Surrogate-model predictions for known or invented materials (not first-principles results):

Calculations on orthorhombic Ba2HfSe4 in Cmce, No. 64 (300 K) with ML-r2SCAN+rVV10 yield a percent of lattice heat conduction due to interband phonon tunneling of 20.